Estimates for ideal, clean interfaces

When the tetragonal BiOCl(001)/orthorhombic Bi2SiO5(110) interface is calculated with ML-predicted r2SCAN+rVV10, the work of separation is 0.2 J/m².
When the orthorhombic Co2Si(101)/B2 VTc(111) interface is calculated with ML-predicted r2SCAN+rVV10, the work of separation is 5 J/m².
When Cu(001) on a Nb2O5(100) substrate is calculated with ML-predicted r2SCAN+rVV10 (remark: this method failed a lab check: a work of adhesion's change between two substrates), the work of separation is 1.1 J/m².
When Ta(110) on a TaB(101) substrate is calculated with ML-predicted r2SCAN+rVV10 (remark: this method has passed no lab check, and failed one on pairs that react), the work of separation is 4.8 J/m².
When the fcc Pb(111)/rhombohedral B6As(10-11) interface is calculated with ML-predicted r2SCAN+rVV10 (remark: this method failed a lab check: work of separation), the work of separation is 1.8 J/m².
When P42/mnm CoGa3(001) on Pm-3m BaZrO3(100) is calculated with ML-predicted r2SCAN+rVV10 (remark: this method failed a lab check: work of separation), the work of separation is 1.5 J/m².
When I-42d CdGeAs2(101) on F-43m ZnTe(110) is calculated with ML-predicted r2SCAN+rVV10, the work of separation is 0.5 J/m².
When the cubic LaCd(111)/hexagonal TaS2(0001) interface is calculated with ML-predicted r2SCAN+rVV10, the work of separation is 2.2 J/m².